Estimated by a model fitted to DFT

According to ML-predicted HSE06, Ni_Si-Fe_i in 4H-silicon carbide [P6_3mc, No. 186] (remark: shallow levels aren't counted) has a transition level ε(−/0) measured from the VBM of 2.14 eV. At the ML-estimated HSE06 level, Si_Hf-Ni_i in ferroelectric orthorhombic hafnium oxide (remark: shallow levels aren't counted) shows a transition level ε(+/2+) measured from the VBM of 2.42 eV. At the ML-estimated HSE06 level, Ba_Zr-C_Zr in monoclinic zirconia [P2_1/c, No. 14] (remark: shallow levels aren't counted) shows a transition level ε(0/+) measured from the VBM of 0.67 eV.